| Formula | Symmetry | Case | Method | Result |
|---|---|---|---|---|
| tetragonal SrMg2Al2N4 | P4/m | (110) slab | ML-r²SCAN | ionization energy 2.37 eV |
| tetragonal Be2SiSe4 | I-42m | selenium interstitial migration, path: the easiest | ML-HSE06 on a learned potential's paths | migration barrier 0.37 eV |